Surrogate-model predictions

| Compound | Theory | Remark | Work of interfacial separation [J/m^2] |
|---|---|---|---|
| film of L12 NbIr3(110) on cubic Cu3NbS4(110) | estimated r2SCAN+rVV10 | this method failed a lab check: work of separation | 2.48 |